Crystal; Space group; System; Functional; Result
monoclinic Hf3 Mg4 N8 Zr1; C2/m; -; ML-HSEsol; density 7.8 g/cm³
tetragonal Al2 La3; P4/mbm; -; ML-r2SCAN meta-GGA; permittivity at 633 nm (ε1) -6
monoclinic K1 O8 Rh1 Se2; C2/m; -; ML-HSE06 hybrid DFT; predicted least direct gap 3.3 eV
trigonal Pd6 S11 V3; P31m; -; ML-r2SCAN meta-GGA; size of the spin polarisation at Fermi level 15 %
cubic Cu3Au(111) on a tetragonal WSi2(001) substrate; -; -; ML-r2SCAN+rVV10; contact potential 0.4 eV
tetragonal In1 Nb14 Ta1; P4/mmm; -; ML-r2SCAN meta-GGA; longitudinal sound speed 4.9 km/s
tetragonal Mo1 Se8 Si1 Y2; I4/m; -; ML-HSE06 hybrid DFT; reflectance below the gap 0.25
rhombohedral Ca14 Ga1 Sc7 Si12; R3m; -; ML-r2SCAN meta-GGA; cohesive energy 4.1 eV/atom
triclinic H24 N6 O6 S2 Si18; P-1; -; ML-r2SCAN+rVV10 shifted to the HSE06 gap; refractive index at long wavelengths 1.8
monoclinic Mo6 Na1 Se8; C2/m; -; ML-r2SCAN meta-GGA; interband ε2 (0.5 eV) 15
tetragonal Ag4 Gd1 Ge7 Ir4 Rb1; I4mm; -; ML-r2SCAN meta-GGA; magnetisation 0.03 T
monoclinic Li2 O5 Sn1 Sr1; P21/c; -; ML-r2SCAN with spin–orbit coupling; valence spin splitting 0.0 meV
trigonal Ce1 F6 Ni1 Tl1; P-31c; -; ML-r2SCAN+U; density 5.1 g/cm³
orthorhombic La1 Ni1 Zn1; Pnma; -; ML-r2SCAN meta-GGA; interband ε2 (1.25 eV) 30
monoclinic Pd1 Sr3 Zn1; P21/m; -; ML-r2SCAN meta-GGA; cohesive energy 2.5 eV/atom
orthorhombic Al3 Cu2 Ni1 Sc2 Ti1; Amm2; -; ML-r2SCAN meta-GGA; elastic constant (C12) 101 GPa
orthorhombic Mo1 Ta6 Ti1; Cmmm; -; ML-r2SCAN meta-GGA; highest plasma frequency 6.6 eV
hexagonal Fe5 Ta6 Ti1; P-6; -; ML-r2SCAN meta-GGA; predicted band gap with spin-orbit coupling 0.0 eV
orthorhombic Bi2 S9 Sr1 Ta2; Aea2; -; ML-r2SCAN shifted to the HSE06 gap; efficiency of an ideal solar cell 0.5 μm thick by direct absorption 24 %
monoclinic As2 La4 Sb1 Se3 Si1; P2/m; -; ML-r2SCAN+rVV10; interband ε2 (1.25 eV) 5.7
trigonal Mg1 N2 Zn2; P-3m1; at 300 kelvin; ML-r2SCAN meta-GGA; lattice thermal conductivity 3.4 W/(m K)
tetragonal Cu2 Ge1 Se4 Sn1; I-42m; -; ML-r2SCAN meta-GGA; Debye temperature of the mean phonon frequency 250 K
orthorhombic As2O5(100) on a tetragonal FeF2(101) substrate; -; -; ML-r2SCAN+rVV10; shortest distance across 1.8 Å
I4/mcm CuAl2(211) on Pm-3m LaZn(100); -; -; ML-r2SCAN+rVV10; contact potential 0.5 eV